Output of a DFT surrogate for real and hypothetical materials (not first-principles results)

Q: What does ML-r2SCAN give for SrRhPtSi2 (P4/nmm)?
A: The rigidity modulus is 64 GPa.

Task: estimate the ML-r2SCAN result for ordered Ti0.75Zr0.25C (Pm-3m).
Answer: rigidity modulus 185 GPa

Task: estimate the ML-r²SCAN+rVV10 result for AgAlCu2Ir2Mg4 (R-3m).
Answer: rigidity modulus 48.9 GPa

Task: estimate the ML-r²SCAN+rVV10 result for AlBa2BiO6 (Fm-3m).
Answer: rigidity modulus 96 GPa

Task: estimate the ML-r2SCAN result for CuGe3Pr (Cmmm).
Answer: rigidity modulus 55 GPa

Task: estimate the ML-r2SCAN result for Nb2S4V (C2/m).
Answer: rigidity modulus 67 GPa

Q: What does ML-r²SCAN+rVV10 give for Bi4C3Er6Ge2Sc6 (P-4m2)?
A: The rigidity modulus is 59 GPa.

Task: estimate the ML-r2SCAN result for Fe3Ge6NdNi3 (P6/mmm).
Answer: rigidity modulus 72 GPa